formula  space group  method  colour CIELAB (L*)
Zn2CaSr2Ge2  R-3m, rhombohedral  ML-r2SCAN+rVV10  74.7